Estimates for ideal, clean interfaces

{"formula": "P63/mmc ZrNi3(10-11) on R-3m Bi(01-12)", "xc": "ML-r2SCAN+rVV10", "work of separation [J/m²]": 2.65}
{"formula": "TaGe2(10-10)/OsSi(110)", "xc": "ML-r2SCAN+rVV10", "remark": "this method failed a lab check: work of separation", "work of separation [J/m²]": 3.55}